Surrogate-model predictions

At the ML-estimated HSE06 level, a nearest-neighbor pair of molybdenum replacing a zinc atom and an iodine atom occupying an oxygen site in wurtzite ZnO shows a binding energy of the neutral pair of -0.12 eV. According to estimated HSE06, the Si_Ca-H_i complex in CaF2 [Fm-3m] has a neutral complex dissociation energy of 2.82 eV. At the surrogate HSE06 level, a complex of Cu on the Hf sublattice and Ta on the Hf sublattice at nearest-neighbour separation in monoclinic HfO2 [P21/c] (remark: shallow levels aren't counted) shows a transition level above valence band (-1/-2) of 2.88 eV. At the estimated HSE06 level, a nearest-neighbor pair of an extra, interstitial Mn atom and Ca at an Al site in wurtzite AlN shows a binding energy evaluated at the valence band's top of 1.09 eV. According to ML-estimated HSE06, a complex of fluorine at a carbon site and an O_Si substitution in 4H-SiC (remark: shallow levels aren't counted) has a transition level above valence band (+1/0) of 2.28 eV. At the ML-predicted HSE06 level, Cd on Al's site next to Y on Al's site in α-Al2O3 shows a binding energy (positive if they attract) (Cd_Al(-1) + Y_Al(0) → Cd_Al–Y_Al(-1)) of 0.07 eV. According to estimated r2SCAN, diffusing Ta interstitials, q = +2 in Si [Fd-3m] (diamond-cubic) has a migration barrier of 2.33 eV. According to ML-estimated HSE06, the Mg_Hf-Si_O complex in Hf0.5Zr0.5O2 in hafnia's polar orthorhombic form, with Hf and Zr in alternate (001) planes has a Fermi-level-dependent binding energy at the conduction band's bottom of -0.61 eV. At the estimated HSE06 level, Ga occupying one Hf site next to Na at an interstitial site in hafnon, HfSiO4 shows a binding energy with pair and constituents neutral of 7.17 eV. According to ML-HSE06, a Sr_Zr substitution beside a Fe_Zr substitution in monoclinic ZrO2 has a binding energy of the neutral pair of 0.94 eV. According to ML-HSE06, the nearest-neighbour pair of an interstitial Cl atom and a single Cl atom replacing O in c-In2O3 has an equilibrium binding energy at mid-gap of -0.36 eV. According to surrogate HSE06, N_P–V_P pair with charge -1 in zinc-blende GaP has a diffusion barrier of 2.63 eV. According to surrogate HSE06, F migration by the vacancy mechanism in TiO2 [P42/mnm] (rutile, on O's site, paired with a vacancy of O, charge +3) has a hopping barrier for long-range diffusion of 1 eV. According to ML-r2SCAN, Cr atom at an interstitial site in charge state 0 in Ge (diamond-cubic) has a migration barrier of 0.5 eV. At the ML-estimated HSE06 level, C on the Si sublattice directly beside a single Be atom replacing Si in α-quartz SiO2 [P3221] (remark: shallow levels aren't counted) shows a ε(0/-1) above the valence band maximum of 2.31 eV. At the ML-predicted HSE06 level, vanadium in an interstitial position next to a substitutional F impurity at the N site in wurtzite GaN (remark: shallow levels aren't counted) shows an ε(+3/+2) − Ev of 1.66 eV.